Machine-learning estimates, not calculations

We ran ML-HSE06 on a Lu-for-Si substitution complexed with a S-for-O substitution in α-quartz silica and found that its binding energy of the complex ((Lu_Si–S_O)²⁺ from Lu_Si⁺ + S_O⁺, positive means attraction) is 3.52 eV. We ran ML-HSE06 on a C-for-Sn substitution complexed with a Si-for-Sn substitution in α-tin monoxide and found that its binding energy of the complex ((C_Sn–Si_Sn)²⁺ from C_Sn²⁺ + Si_Sn⁰, positive means attraction) is 0.51 eV. When C on Ge's site next to a vacancy of O in rutile GeO2 (P42/mnm) is calculated with estimated HSE06 (remark: shallow levels aren't counted), the E(2+/0) - E_VBM is 2.86 eV. When Ca on In's site next to interstitial vanadium (V, which isn't a vacancy) in bixbyite In2O3 (Ia-3) is calculated with ML-estimated HSE06 (remark: shallow levels aren't counted), the E(2+/+) - E_VBM is 2.42 eV.